Formula; Space group; Method; Vibrational free energy (1000 K) [meV/atom]
ScRuIr5SnB; Imm2; ML-r2SCAN; -369